# A fitted model's guesses for materials that may not exist

ML-r²SCAN run on Zn5Ge2 (R-3m) finished: visible transmittance T_vis at a film thickness of 10 nm = 10.2 %